Machine-learning estimates, not calculations

| compound | method | remark | ideal work of separation (W_sep) [J m-2] |
|---|---|---|---|
| Li3N(11-20) [P6/mmm]/Cu2CdSiSe4(010) [Pmn21] stack | estimated r²SCAN+rVV10 | - | 1.4 |
| Fm-3m Co(110) on C2/m NbAs2(001) | estimated r²SCAN+rVV10 | - | 3.41 |
| TaO2(100) [P42/mnm]/TaNi3(001) [Pmmn] stack | estimated r²SCAN+rVV10 | - | 1.96 |
| Hf(10-11) [P63/mmc]/NbP(001) [I41md] stack | estimated r²SCAN+rVV10 | - | 4.32 |
| W(111) [Im-3m]/Si3Ge(110) [P-4m2] [diamond structure (100)] stack | estimated r²SCAN+rVV10 | this method failed a lab check: work of separation | 4.3 |
| Pm-3m AuZn(100) on Pm-3m ScRh3(100) | estimated r²SCAN+rVV10 | - | 4.31 |
| Sc3InN(100) [Pm-3m]/VB(010) [Cmcm] stack | estimated r²SCAN+rVV10 | - | 3.35 |
| Fm-3m Au(100) on R-3m NaScO2(10-14) | estimated r²SCAN+rVV10 | this method failed a lab check: work of separation | 0.74 |
| I-42d AgGaS2(110) on P21/c NdPO4(010) | estimated r²SCAN+rVV10 | - | 0.69 |
| VB(010) [Cmcm]/Nb(110) [Im-3m] stack | estimated r²SCAN+rVV10 | - | 5.3 |
| LaH2(111) [Fm-3m]/NbAs2(20-1) [C2/m] stack | estimated r²SCAN+rVV10 | - | 2.24 |
| NbPd3(001) [I4/mmm]/SrSnO3(010) [Pnma] stack | estimated r²SCAN+rVV10 | this method failed a lab check: work of separation | 3.83 |
| Ti5Se4(110) [I4/m]/TiN(100) [Fm-3m] stack | estimated r²SCAN+rVV10 | - | 1.04 |
| LaB6(111) [Pm-3m]/Ba2SnO4(001) [I4/mmm] stack | estimated r²SCAN+rVV10 | this method failed a lab check: work of separation | 0.76 |
| TiRu(110) [Pm-3m]/V2AlC(0001) [P63/mmc] stack | estimated r²SCAN+rVV10 | - | 5.47 |
| Bi2SiO5(100) [Cmc21]/CaSnO3(10-14) [R-3] stack | estimated r²SCAN+rVV10 | - | 1.55 |
| CoGa(110) [Pm-3m]/Ga2O3(100) [C2/m] stack | estimated r²SCAN+rVV10 | this method failed a lab check: work of separation | 0.65 |
| SiGe(110) [F-43m]/AlInN2(100) [Pmc21] [wurtzite (11-20)] stack | estimated r²SCAN+rVV10 | - | 2.18 |
| MgB2(0001) [P6/mmm]/YRh2(110) [Fd-3m] stack | estimated r²SCAN+rVV10 | - | 4.59 |
| TaN(10-10) [P-62m]/Ga2O3(0001) [R-3c] stack | estimated r²SCAN+rVV10 | this method failed a lab check: work of separation | 2.96 |
| TiIr3(100) [Pm-3m]/CdCN2(11-20) [R-3m] stack | estimated r²SCAN+rVV10 | this method failed a lab check: work of separation | 2.34 |
| PrMg(100) [Pm-3m]/TiSb2(110) [I4/mcm] stack | estimated r²SCAN+rVV10 | - | 2.29 |
| P63/mmc Sr(0001) on Fd-3m YNi2(111) | estimated r²SCAN+rVV10 | - | 1.61 |
| CaSnO3(0001) [R-3]/BaPdS2(110) [Cmcm] stack | estimated r²SCAN+rVV10 | - | 0.72 |
| Mo2N(001) [I41/amd]/NiAs(10-10) [P63/mmc] stack | estimated r²SCAN+rVV10 | - | 2.2 |
| TiAl(101) [P4/mmm]/Nb(100) [Im-3m] stack | estimated r²SCAN+rVV10 | - | 3.49 |
| CsICl2(11-20) [R-3m]/Li3P(10-10) [P63/mmc] stack | estimated r²SCAN+rVV10 | - | 0.75 |
| Fd-3m LiGa(111) on P63/mmc Tc(0001) | estimated r²SCAN+rVV10 | - | 2.16 |
| Pm-3n W(111) on Fm-3m Li2Se(111) | estimated r²SCAN+rVV10 | this method failed a lab check: work of separation | 1.75 |
| Cmcm FeAl6(100) on Im-3m Mo(110) | estimated r²SCAN+rVV10 | - | 4.05 |
| V3Sb(111) [Pm-3n]/NaYS2(0001) [R-3m] stack | estimated r²SCAN+rVV10 | this method failed a lab check: work of separation | 1.24 |
| Fm-3m Pd(100) on R-3m NaHoS2(10-14) | estimated r²SCAN+rVV10 | this method failed a lab check: work of separation | 1.71 |